Predictions of a model fitted to DFT for materials that may not exist

formula; space group; functional; m_h [mₑ]
trigonal Zr3La4Se12; P31m; ML-DFT (r2SCAN); 0.68
monoclinic KIrCr2O8; C2/c; ML-DFT (r2SCAN); 2.63
rhombohedral HgCaO2; R-3m; ML-DFT (r2SCAN); 1.74
rhombohedral Ga3VTa2Ba6O18; R-3m; ML-DFT (r2SCAN); 3.7